Surrogate-model predictions for materials that may not exist (not calculations)

Hf₂Cu₂O₅ (No. 5) by ML-B3LYP (remark: without LO-TO splitting) => top zone-centre optical mode 775 cm⁻¹
M'-HoTaO₄ by ML-DFT (r2SCAN) (remark: without LO-TO splitting) => top zone-centre optical mode 820 cm⁻¹
FrNa3LaF7 (C2) by ML-r²SCAN0 (remark: without LO-TO splitting) => top zone-centre optical mode 432 cm⁻¹
Cs₆PrSn₅Au₆ (No. 139) by ML-DFT (r2SCAN) (remark: without LO-TO splitting) => top zone-centre optical mode 182 cm⁻¹
MgHg3Te4 (I-42m) by ML-r²SCAN+rVV10 (remark: without LO-TO splitting) => top zone-centre optical mode 250 cm⁻¹
Zr₃VCo₈ (No. 187) by ML-DFT (r2SCAN) (remark: without LO-TO splitting) => top zone-centre optical mode 332 cm⁻¹
Cu13Cd3WS16 (P-43n) by ML-DFT (r2SCAN) (remark: without LO-TO splitting) => top zone-centre optical mode 405 cm⁻¹
AgInO2 (I-42d) by ML-DFT (r2SCAN) (remark: without LO-TO splitting) => top zone-centre optical mode 598 cm⁻¹
Ba₆TiS₈ (No. 1) by ML-DFT (r2SCAN) (remark: without LO-TO splitting) => top zone-centre optical mode 365 cm⁻¹
As₃Cu (No. 223) by ML-DFT (r2SCAN) (remark: without LO-TO splitting) => top zone-centre optical mode 232 cm⁻¹
Ta2Sb (P4/nmm) by ML-r²SCAN+rVV10 (remark: without LO-TO splitting) => top zone-centre optical mode 201 cm⁻¹
SiGeTe3 (P-31m) by ML-r²SCAN+rVV10 (remark: without LO-TO splitting) => top zone-centre optical mode 447 cm⁻¹
BeGaF₅ (No. 15) by ML-r²SCAN0 (remark: without LO-TO splitting) => top zone-centre optical mode 917 cm⁻¹
BaZn₃Sn₆Ge₂O₁₃ (No. 2) by ML-DFT (r2SCAN) (remark: without LO-TO splitting) => top zone-centre optical mode 746 cm⁻¹
Hf₆Zr₄SiGe₄ (No. 156) by ML-DFT (r2SCAN) (remark: without LO-TO splitting) => top zone-centre optical mode 301 cm⁻¹
Ba₄La₆Zr₃ZnO₂₀ (No. 12) by ML-DFT (r2SCAN) (remark: without LO-TO splitting) => top zone-centre optical mode 696 cm⁻¹